Machine-learning estimates (not first-principles results).

Crystal  Symmetry  Case  Functional  Result
Sc2ZnSnO6  No. 14  -  ML-r2SCAN+U  mean sound speed 4.03 km/s
In4RhNaS8  No. 160  at 300 kelvin  ML-r2SCAN meta-GGA  median speed (heat carriers) 2.27 km/s